formula, method, remark, result
amorphous Cr4Cu14W82, ML-r2SCAN meta-GGA, a learned potential made the glass, ρ 16.65 g/cm³
"BaSi6 contact to Si(110), with Ca segregated at the interface", ML-r2SCAN meta-GGA, -, interface energy per unit area 0.05 J/m2